K3PrCl6 [C2/c, No. 15] | ML-r2SCAN+SOC | conduction spin splitting coefficient α 0.000 eV Å
Y3IrFe2 [Cmmm, No. 65] | ML-r2SCAN meta-GGA | lowest plasma frequency 2.6 eV